# Machine-learning estimates for known or invented materials (not first-principles results)

When Ir15In (Pm-3m) is calculated with ML-r2SCAN meta-GGA, the modulus of elasticity in shear is 200 GPa.
When Fm-3m ZrC(100) on R-3m Ba2NF(10-14) is calculated with ML-r²SCAN+rVV10 with HSE06 band edges (remark: this method failed a lab check), the n-type SBH is 0.6 eV.
When monoclinic NaSrCaSiO4F (#14) is calculated with ML-r2SCAN meta-GGA, the clamped-ion dielectric permittivity ε(∞) is 2.7.
We ran ML-r2SCAN meta-GGA on trigonal K3GdV2O8 (#164) and found that its estimated Eg is 3.8 eV.
We ran ML-HSE06 hybrid DFT on H at an interstitial site in monoclinic NaVO2F2 (#4) (remark: further charges may be stable) and found that its (+/0) CTL above the VBM is 2.5 eV.
We ran ML-r2SCAN meta-GGA on amorphous Si60Al30Sc10 oxide (remark: a learned potential made the glass) and found that its energy of formation is -3.0 eV per atom.
When a Fe dopant on a Zn site in cubic Zn2Ti3O8 (#212) is calculated with ML-HSE06 hybrid DFT (remark: further charges may be stable), the (+/0) CTL above the VBM is 3.0 eV.
When 1L-InSe in contact with TiN (110) is calculated with ML-r²SCAN+rVV10, the ideal work of separation (unrelaxed) is 2.4 J/m^2.
When rhombohedral Ca2SrFeN3 (#148) is calculated with ML-r2SCAN meta-GGA, the formation energy is -0.9 eV per atom.
When orthorhombic CaGeN2 (#61) is calculated with ML-r2SCAN meta-GGA, the static dielectric constant is 17.
When interstitial O in Bi6SO12 (R-3) is calculated with ML-r²SCAN with HSE06 band edges (remark: further charges may be stable), the acceptor ionization energy (0/-) is 1.1 eV.
When Ag3SnY3Se8 (R-3m) is calculated with ML-HSE06 hybrid DFT, the estimated Eg is 0.5 eV.
When Pm-3m HoRh(110) on I4/mmm La2O2Te(102) is calculated with ML-r²SCAN+rVV10 with HSE06 band edges (remark: this method failed a lab check; 4f levels left out), the n-type SBH is 1.1 eV.
We ran ML-HSE06 hybrid DFT on trigonal C7H9Te3O4 (#157) and found that its estimated Eg is 1.5 eV.
When SrZrMoN4 (P21/m) is calculated with ML-r2SCAN meta-GGA, the electron effective mass is 1.3 m_0.
We ran ML-r2SCAN meta-GGA on the (5 1 1) surface of orthorhombic FeGa2Ge (#63) and found that its work function is 4.4 eV.
When tetragonal MoNi6Sn4 (#139) is calculated with ML-r2SCAN meta-GGA, the estimated Eg is 0.0 eV.
We ran ML-r2SCAN meta-GGA on MnPd6In5 (Fm-3m) and found that its estimated Eg is 0.0 eV.
We ran ML-r2SCAN meta-GGA on the (1 0 -1) surface of monoclinic HfSc2Ti2Ag5 (#11) and found that its γ_surf is 1.4 J/m^2.
When a neutral Se-site vacancy in rhombohedral Y8PTe4Se3 (#166) (Se-rich) is calculated with ML-r²SCAN+rVV10, the energy of formation is 4.8 eV.
We ran ML-r²SCAN+rVV10 on a-Al–La–Sr–O–N (17.8 at.% Al, 17.8 at.% La, 7.8 at.% Sr, 47.6 at.% O and 9.1 at.% N) (remark: a learned potential made the glass) and found that its material density is 4.9 g/cm^3.
We ran ML-RPBE on the (0 0 1) surface of monoclinic K4AsS7 (#8) and found that its RPBE adsorption energy of H is 0.2 eV.
When a neutral S-site vacancy in monoclinic La5BiS4 (#12) (S-rich) is calculated with ML-r²SCAN+rVV10, the energy of formation is 5.1 eV.
We ran ML-HSE06 + SOC on Al0.6875Ga0.3125N/In0.3125Al0.375Ga0.3125N on MgO(0001) (remark: this method failed a lab check) and found that its conduction band offset (second layer relative to the first layer) is -1.2 eV.